Estimates, from a fitted model

For each compound: ML-estimated mean atomic volume [Å³]; ML-estimated Debye temperature θ_D [K]; ML-estimated formation energy [eV/atom]
Mg2NiPt4 intermetallic: 14.9 280 -0.58
P21/c Nd3Sn3O10F: 13.3 470 -2.91
BiWClO3: 17.0 220 -1.67
RbAs4H13: 15.8 180 0.00
LiCrP2H2CO7: 11.6 430 -1.93
SrAgF4 (strontium silver fluoride): 15.3 300 -2.77
Rb5Na6B11O22: 13.1 350 -2.52
Sr3Yb4O9: 14.8 380 -3.53
Al7Rb2H5SiO16: 11.4 530 -2.73
AgBiCoTe3 (silver bismuth cobalt telluride): 26 150 -0.18
Pb2Nb2Te4O15: 15.0 290 -1.70
ZnLi2As2O7: 11.9 420 -1.86
La0.99Sr0.01Co5 intermetallic: 15.0 290 -0.07
PrIr2Sb2 (praseodymium iridium antimonide): 21 220 -0.74
Nd5C2Br9: 30 180 -1.86
La6Ni9W2O24 (lanthanum nickel tungsten oxide): 12.0 430 -2.42
K2SbSeO4F3: 16.3 260 -2.03
BaWS2O9: 13.8 310 -2.08
DyAgS2 (dysprosium silver sulfide) (Pnma): 23 220 -1.52
P63/m CaZnTiO3F2: 12.0 450 -3.16
MgSi4 (magnesium silicide): 19.1 520 -0.01
ZnAs2H2F14: 12.3 260 -2.18
Cs2K2P2Se6: 34 130 -0.99
Co3Be2H29Se7I7N7: 15.8 200 -0.44
La2TmBrO4: 18.1 300 -3.65
CdCl1.7F0.3: 23 190 -1.48
CrNaAgH4O6: 11.1 290 -1.22
NaK2AsO4: 16.1 330 -2.00
Sn7H6ClFN2Se: 18.5 190 -0.36
I4/mcm Ba0.2Sr0.8Zr0.4Ti0.6O3: 12.9 500 -3.53
Mn3V2Ge0.75Si2.25O12: 10.5 560 -2.58
Mn2LiKGe4S12: 23 250 -0.78